Surrogate-model predictions

ML-hybrid DFT (HSE06) gives Be on the Si site adjacent to vanadium on the Si site in 4H-carborundum (remark: shallow levels aren't counted) a (2−/3−) thermodynamic transition level above the valence band edge of 3.12 eV.